Estimates, from a fitted model

# ML-estimated forbidden gap [electronvolts]; ML-estimated highest phonon frequency [cm⁻¹]
monoclinic Ba₂P₄(TeO₆)₃ (space group C2/c): 4.59, 1103
AgPS₅: 2.47, 631
Ba2Zn0.06Cd0.94S3: 3.00, 295
Er₂Mn₃Sb₄S₁₂: 1.19, 334
Ba₀.₁Sr₀.₉Tl₂O₂: 2.40, 455
Mg2GeS4: 3.15, 440
Sm₂EuO₄: 2.42, 515
As₂S₀.₀₂Se₄.₉₈: 1.81, 316